| crystal | space group | system | theory | remark | result |
|---|---|---|---|---|---|
| Zr12As13 | P2/m, no. 10 | - | ML-DFT (r2SCAN) | - | shear modulus 65 GPa |
| Ta2Si on top of CdZnTe2 (110) | - | - | ML-r²SCAN with HSE06 band edges | this method failed a lab check | electron barrier 0.44 eV |
| (010) Ti3Cr3Ge5 surface | C2/m, no. 12 | - | ML-DFT (r2SCAN) | - | work function 4.62 eV |
| LaPt2Sn | P63/mmc, no. 194 | - | ML-DFT (r2SCAN) | - | phonon-limited resistivity at 300 K 22.6 μΩ cm |
| KMgScWO6 | R3, no. 146 | - | ML-DFT (r2SCAN) | - | predicted band gap 3.72 eV |
| melt-quenched amorphous (Nb2O5)0.8(B2O3)0.2 | - | - | ML-r²SCAN+rVV10 | a learned potential made the glass | density 3.84 g/cm³ |
| Sr6Ag2N | P21/c | (001) surface | ML-DFT (r2SCAN) | - | work function 2.67 eV |
| CrHf14ZrO32 | P1, no. 1 | - | ML-DFT (r2SCAN) | - | bulk modulus 215 GPa |
| (100) CaInCr2O8 surface | I-4m2, no. 119 | from the bulk band edges | ML-DFT (r2SCAN) | - | ionization energy 5.89 eV |
| amorphous SiO2/HfO2 with an oxide layer of 75% Y and 25% Eu | - | - | ML-DFT (r2SCAN) | a learned potential made the glass; this method failed a lab check; the HfO2 is largely crystalline | threshold shift -0.406 V |
| Cu3GeS4 | I-42m, no. 121 | neutral sulfur vacancy (V_S), S-rich | ML-r²SCAN+rVV10 | - | formation energy 1.88 eV |
| Cr3Co4 | Immm, no. 71 | - | ML-DFT (r2SCAN) | - | mean linear thermal expansion at 300 K 11.3 ppm/K |
| Ir3S8 | R-3, no. 148 | (S_Ir + Ir_S) defect complex, charge: 0 | ML-r²SCAN+rVV10 | - | energy to exchange two nearby atoms 4.30 eV |
| Sr2GeP2 | P21/c | (11-2) surface | ML-r²SCAN+rVV10 | - | ionization energy 3.49 eV |
| Zr3CTe | P3121 | - | ML-r²SCAN+rVV10 | - | formation energy -0.86 eV per atom |
| (112) TiNb3Ni12 surface | Pmm2, no. 25 | - | ML-DFT (r2SCAN) | - | work function 4.75 eV |
| orthorhombic Ag2BaSnS4 (001)/cubic InSb (100) heterostructure | - | - | ML-r²SCAN+rVV10 with HSE06 band edges | - | valence offset (film less substrate) -0.39 eV |
| ML MoSSe (S side down) in contact with As (0001) | - | - | ML-r²SCAN+rVV10 | - | unrelaxed work of separation 0.28 J/m² |
| Sc2CuSi2 | C2/m, no. 12 | - | ML-DFT (PBEsol) | - | phonon-limited resistivity at 300 K 42.1 μΩ cm |
| V on top of β-Ga2O3 (001) | - | - | ML-DFT (r2SCAN) | - | interface energy -1.86 J/m² |
| titanium | P63/mmc, no. 194 | dilute Mo dopant | ML-DFT (r2SCAN) | - | heat of solution from its element 0.59 eV |
| Ti2Ru3Ga2 | I4/mmm | - | ML-DFT (r2SCAN) | - | bulk modulus 199 GPa |
| Be2HfF8 | P-4n2, no. 118 | - | ML-DFT (r2SCAN) | - | predicted band gap 7.55 eV |
| La3Sc6V3Mo17O48 | R3, no. 146 | - | ML-r²SCAN+U | - | hole mass 11.7 m_e |